Within ML-r²SCAN+rVV10, a TiN (001)/ZrSi$_{2}$ (111) (C49 type) stack (remark: this method failed a lab check) is found to have a work of separation (WoS) of 1.41 J m⁻².
Within ML-r²SCAN+rVV10, La(111) on InTaO4(010) (wolframite structure) (remark: this method failed a lab check) is found to have a work of separation (WoS) of 2.68 J m⁻².